Rough figures, taken from calculations and perturbed at random

The Ge_Zr-Mg_Zr complex in monoclinic ZrO2 was studied in approximate HSE06 (remark: the host may rearrange around Ge_Zr–Mg_Zr(0)), where its E(0/-2) − E_VBM equals 1.69 eV.
Within approximate HSE06, the nearest-neighbour configuration of an extra Cu atom between lattice sites and the Zr-on-Hf substitution in monoclinic HfO2 is found to have a +3/+2 thermodynamic level (from VBM) of 0.67 eV.
Br_i^-1 in bulk 2H-MoS2 was studied in approximate HSE06 (remark: r2SCAN's barrier changed by -0.31 eV from the smaller supercell to the larger, so it may not be converged in the cell's size), where its migration barrier (within the (0 0 1) plane) equals 1.36 eV.
Within approximate HSE06, Li on Be's site next to a vacancy of Be in wurtzite BeO (remark: Li_Be–v_Be can rearrange into a lower defect) is found to have a binding energy, neutral complex from neutral partners of 0.59 eV.